Properties predicted by machine learning for possibly hypothetical materials (not calculations)

BeS(110) on an InSe(0001) [P-6m2] substrate by ML-r²SCAN+rVV10 with HSE06 band edges -> valence band lineup (BeS measured from InSe) -1.48 eV
SnS(100) on a Sb<sub>2</sub>S<sub>3</sub>(100) substrate by ML-r²SCAN+rVV10 with HSE06 band edges -> valence band lineup (SnS measured from Sb<sub>2</sub>S<sub>3</sub>) 0.99 eV
ZnAl<sub>2</sub>Se<sub>4</sub>(100) on a SrZnF<sub>4</sub>(001) substrate by ML-r²SCAN+rVV10 with HSE06 band edges -> valence band lineup (ZnAl<sub>2</sub>Se<sub>4</sub> measured from SrZnF<sub>4</sub>) 3.47 eV
SnO<sub>2</sub>(110) on a BaMg<sub>2</sub>Bi<sub>2</sub>(0001) substrate, fit 2 by ML-r²SCAN+rVV10 with HSE06 band edges -> valence band lineup (SnO<sub>2</sub> measured from BaMg<sub>2</sub>Bi<sub>2</sub>) -3.53 eV
orthorhombic SrZrO<sub>3</sub>(001) on a Cs<sub>2</sub>O(0001) substrate, fit 2 by ML-r²SCAN+rVV10 with HSE06 band edges -> valence band lineup (SrZrO<sub>3</sub> measured from Cs<sub>2</sub>O) -4.19 eV
BaSe(100) on a hexagonal MoS<sub>2</sub>(0001) substrate by ML-r²SCAN+rVV10 with HSE06 band edges -> valence band lineup (BaSe measured from MoS<sub>2</sub>) 0.55 eV
Gd<sub>2</sub>O<sub>3</sub>(110) on a RbAlF<sub>4</sub>(001) substrate by ML-r²SCAN+rVV10 with HSE06 band edges (remark: 4f levels left out) -> valence band lineup (Gd<sub>2</sub>O<sub>3</sub> measured from RbAlF<sub>4</sub>) 3.21 eV
SrN<sub>2</sub>O<sub>6</sub>(110) on a zinc-blende BN(110) substrate, fit 2 by ML-r²SCAN+rVV10 with HSE06 band edges -> valence band lineup (SrN<sub>2</sub>O<sub>6</sub> measured from BN) -2.58 eV
Sr<sub>3</sub>P<sub>2</sub>O<sub>8</sub>(0001) on a MgSiAs<sub>2</sub>(100) substrate by ML-r²SCAN+rVV10 with HSE06 band edges -> valence band lineup (Sr<sub>3</sub>P<sub>2</sub>O<sub>8</sub> measured from MgSiAs<sub>2</sub>) -2.19 eV
ZnGa<sub>2</sub>S<sub>4</sub>(100) on a hexagonal MoTe<sub>2</sub>(0001) substrate by ML-r²SCAN+rVV10 with HSE06 band edges -> valence band lineup (ZnGa<sub>2</sub>S<sub>4</sub> measured from MoTe<sub>2</sub>) -2.63 eV
AgInO<sub>2</sub>(01-12) on a Ba<sub>3</sub>V<sub>2</sub>O<sub>8</sub>(0001) substrate by ML-r²SCAN+rVV10 with HSE06 band edges -> valence band lineup (AgInO<sub>2</sub> measured from Ba<sub>3</sub>V<sub>2</sub>O<sub>8</sub>) 1.13 eV
MgCl<sub>2</sub>(0001) on a Mg<sub>2</sub>NF(001) substrate by ML-r²SCAN+rVV10 with HSE06 band edges -> valence band lineup (MgCl<sub>2</sub> measured from Mg<sub>2</sub>NF) -4.49 eV
P42/mnm TiO2(100) on F-43m SiC(110) by ML-r²SCAN+rVV10 with HSE06 band edges -> valence band lineup (TiO<sub>2</sub> measured from SiC) -1.56 eV
Fm-3m HfO2(110) on Ia-3 La2O3(110) by ML-r²SCAN+rVV10 with HSE06 band edges -> valence band lineup (HfO<sub>2</sub> measured from La<sub>2</sub>O<sub>3</sub>) 0.47 eV
P-3m1 Cs2PtC2(10-10) on F-43m BeSe(110) by ML-r²SCAN+rVV10 with HSE06 band edges -> valence band lineup (Cs<sub>2</sub>PtC<sub>2</sub> measured from BeSe) 3.15 eV
SnTe(100) on a BaS(100) substrate by ML-r²SCAN+rVV10 with HSE06 band edges -> valence band lineup (SnTe measured from BaS) 2.21 eV
Ca<sub>2</sub>SnO<sub>4</sub>(010) on a Ca<sub>2</sub>AsI(0001) substrate by ML-r²SCAN+rVV10 with HSE06 band edges -> valence band lineup (Ca<sub>2</sub>SnO<sub>4</sub> measured from Ca<sub>2</sub>AsI) -2.30 eV
Ta<sub>2</sub>O<sub>5</sub>(110) on a Te<sub>2</sub>SO<sub>7</sub>(110) substrate, fit 2 by ML-r²SCAN+rVV10 with HSE06 band edges -> valence band lineup (Ta<sub>2</sub>O<sub>5</sub> measured from Te<sub>2</sub>SO<sub>7</sub>) 0.13 eV
Ca<sub>5</sub>P<sub>3</sub>O<sub>12</sub>F(11-20) on an Y<sub>2</sub>O<sub>3</sub>(110) substrate by ML-r²SCAN+rVV10 with HSE06 band edges -> valence band lineup (Ca<sub>5</sub>P<sub>3</sub>O<sub>12</sub>F measured from Y<sub>2</sub>O<sub>3</sub>) -0.98 eV
CaO(100) on a RbCl(110) substrate by ML-r²SCAN+rVV10 with HSE06 band edges -> valence band lineup (CaO measured from RbCl) 1.99 eV
PbF<sub>4</sub>(001) on a BaSnO<sub>3</sub>(100) substrate by ML-r²SCAN+rVV10 with HSE06 band edges -> valence band lineup (PbF<sub>4</sub> measured from BaSnO<sub>3</sub>) -2.96 eV
BeO(10-10) on a K<sub>2</sub>SO<sub>4</sub>(100) substrate by ML-r²SCAN+rVV10 with HSE06 band edges -> valence band lineup (BeO measured from K<sub>2</sub>SO<sub>4</sub>) -0.22 eV
R-3m RbSmO2(0001) on P3121 AlPO4(0001) by ML-r²SCAN+rVV10 with HSE06 band edges (remark: 4f levels left out) -> valence band lineup (RbSmO<sub>2</sub> measured from AlPO<sub>4</sub>) 3.77 eV
Pnma Cd2GeAs4(100) on P63/mmc BN(0001) by ML-r²SCAN+rVV10 with HSE06 band edges -> valence band lineup (Cd<sub>2</sub>GeAs<sub>4</sub> measured from BN) 1.87 eV
MgAs<sub>4</sub>(103) on an AgGaS<sub>2</sub>(110) substrate by ML-r²SCAN+rVV10 with HSE06 band edges -> valence band lineup (MgAs<sub>4</sub> measured from AgGaS<sub>2</sub>) 0.90 eV
R-3m NaErS2(0001) on F-43m TiNiSn(100) by ML-r²SCAN+rVV10 with HSE06 band edges (remark: 4f levels left out) -> valence band lineup (NaErS<sub>2</sub> measured from TiNiSn) -1.88 eV
CaS(100) on an AgGaTe<sub>2</sub>(110) substrate by ML-r²SCAN+rVV10 with HSE06 band edges -> valence band lineup (CaS measured from AgGaTe<sub>2</sub>) -1.34 eV
P21/c SrNb2O6(101) on Pna21 CdP2(110) by ML-r²SCAN+rVV10 with HSE06 band edges -> valence band lineup (SrNb<sub>2</sub>O<sub>6</sub> measured from CdP<sub>2</sub>) -3.31 eV
NaF(100) on a RbNdO<sub>2</sub>(10-14) substrate by ML-r²SCAN+rVV10 with HSE06 band edges (remark: 4f levels left out) -> valence band lineup (NaF measured from RbNdO<sub>2</sub>) -3.63 eV
P2/c InNbO4(010) on P-3m1 Ge2As2Te5(0001) by ML-r²SCAN+rVV10 with HSE06 band edges -> valence band lineup (InNbO<sub>4</sub> measured from Ge<sub>2</sub>As<sub>2</sub>Te<sub>5</sub>) -2.73 eV
AuBr(001) on a HfO<sub>2</sub>(001) [Pbca] substrate by ML-r²SCAN+rVV10 with HSE06 band edges -> valence band lineup (AuBr measured from HfO<sub>2</sub>) 2.81 eV
AlGaAs<sub>2</sub>(100) [zincblende (110)] on a SrMoO<sub>4</sub>(101) substrate by ML-r²SCAN+rVV10 with HSE06 band edges -> valence band lineup (AlGaAs<sub>2</sub> measured from SrMoO<sub>4</sub>) 3.50 eV